Estimates, from a fitted model

For each compound: ML-estimated polycrystalline bulk modulus [GPa]; ML-estimated formation enthalpy [eV/atom]; ML-estimated thermal conductivity [W/(m K)]
FeAs₀.₀₄P₀.₉₆ | 190, -0.52, 7.6
calcium copper zirconium oxide CaCu₃Zr₄O₁₂ (Im-3, no. 204) | 190, -2.85, 2.98
AsSiS | 21, -0.48, 4.79
Cs₁₄Sn₂₁Cl₁₆O₂₀ | 18, -1.68, 0.91
Zn3Ir4 | 220, -0.19, 44.0
praseodymium silicide Pr₃Si | 45, -0.48, 7.0
BrGaCu₂ | 41, -0.32, 15.1
cobalt sulfide Co₂S | 150, -0.32, 4.15